| compound | space group | case | theory | remark | result |
|---|---|---|---|---|---|
| Zr-La-Si-O glass (cation ratio Zr:La:Si = 62:26:12) | - | - | ML-r2SCAN with HSE06's shift | a learned potential made the glass; this method failed a lab check | estimated optical band gap (Tauc) 5.3 eV |
| IrMg5Sb | P4/mmm | - | ML-r2SCAN meta-GGA | - | modulus of rigidity (G) 31 GPa |
| RbY3Cr2O8(OH)6 | R-3m | - | ML-r2SCAN meta-GGA | - | optical permittivity ε_opt 3.2 |
| Y2Te3 | Ia-3 | - | ML-r2SCAN+rVV10 | - | modulus of rigidity (G) 18 GPa |
| Sr2NbN3 | C2/c | H(i), growth conditions most conducive to defect formation | ML-r2SCAN with HSE06 band edges | further charges may be stable | ΔHf (EF = E_VBM + Eg/2) 0.6 eV |
| In0.1875Al0.8125As0.6875Sb0.3125/InAs1−xPx (x = 0.75) heterojunction, pseudomorphic on GaAs(001) | - | - | ML-HSE06 + SOC | this method failed a lab check | CBM of InAs0.25P0.75 relative to In0.1875Al0.8125As0.6875Sb0.3125 -0.4 eV |
| KPd3In5Ga | Cmm2 | - | ML-HSE06 hybrid DFT | - | estimated band gap 0.0 eV |
| P-4m2 InGaSb2(100) [zincblende (110)] on Pm-3m KMgF3(100) | - | - | ML-r2SCAN+rVV10 with HSE06 band edges | - | VBM of InGaSb2 relative to KMgF3 5.2 eV |